Estimates for ideal, clean interfaces

Im-3m Nb(100) on Cmcm CaTi2O4(021) by surrogate r2SCAN+rVV10 => work of separation W_sep 3.2 J/m2
hexagonal WC(11-20) on orthorhombic Ni2Si(001) by surrogate r2SCAN+rVV10 => work of separation W_sep 5.1 J/m2
Ba(110)/TiSi(110) interface by surrogate r2SCAN+rVV10 (remark: this method has passed no lab check, and failed one on pairs that react) => work of separation W_sep 1.6 J/m2
cubic GaSb(110) on monoclinic InNbO4(110) by surrogate r2SCAN+rVV10 => work of separation W_sep 0.8 J/m2